Machine-learning estimates, not calculations

tetragonal WSi₂(110)/Heusler Co₂FeSi(111) interface | surrogate r²SCAN+rVV10 | work of separation: 4.61 J/m²
Fm-3m BaTe(100) on Ibam SiS2(010) | surrogate r²SCAN+rVV10 | work of separation: 0.19 J/m²
rock-salt InTe(111)/monoclinic Sr₂Ru₃O₁₀(100) interface | surrogate r²SCAN+rVV10 | work of separation: 1.26 J/m²
tetragonal TaMoN(001)/rock-salt KH(100) interface | surrogate r²SCAN+rVV10 (remark: this method failed a lab check: work of separation) | work of separation: 0.79 J/m²
orthorhombic perovskite NaMgF₃(101)/monoclinic YTaO₄(001) interface | surrogate r²SCAN+rVV10 | work of separation: 1.63 J/m²
tetragonal Ta₂Se(001)/tetragonal Rb₂CaH₄(001) interface | surrogate r²SCAN+rVV10 (remark: this method failed a lab check: work of separation) | work of separation: 0.24 J/m²
orthorhombic YGe(001)/cubic Ti₂C(111) interface | surrogate r²SCAN+rVV10 | work of separation: 2.81 J/m²
CoAl(110) in contact with Mo-terminated SrMoO₃(001) (cubic perovskite type) | surrogate r²SCAN+rVV10 (remark: this method has passed no lab check, and failed one on pairs that react) | work of separation: 2.22 J/m²
trigonal IrGe₄(101̄1)/cubic YH₂(110) interface | surrogate r²SCAN+rVV10 | work of separation: 1.75 J/m²
tetragonal Nb₅Si₃(101)/WC-type ZrTe(101̄1) interface | surrogate r²SCAN+rVV10 | work of separation: 3.4 J/m²
L12 ThRh₃(111)/rhombohedral RbHoO₂(0001) interface | surrogate r²SCAN+rVV10 (remark: this method failed a lab check: work of separation) | work of separation: 0.44 J/m²
P21212 Pd7Se4(010) on Fm-3m Rb2TeCl6(110) | surrogate r²SCAN+rVV10 (remark: this method failed a lab check: work of separation) | work of separation: 0.42 J/m²
cubic Fe₄N(100)/cubic LaMg(110) interface | surrogate r²SCAN+rVV10 | work of separation: 2.52 J/m²
cubic Cu₃TaSe₄(110)/zinc-blende BeTe(110) interface | surrogate r²SCAN+rVV10 | work of separation: 0.62 J/m²
rhombohedral MgPSe₃(0001)/hexagonal GaN(0001)B interface | surrogate r²SCAN+rVV10 | work of separation: 0.61 J/m²
orthorhombic Pd₇Se₄(110)/wurtzite-stannite Cu₂MgSiSe₄(110) interface | surrogate r²SCAN+rVV10 (remark: this method failed a lab check: work of separation) | work of separation: 0.97 J/m²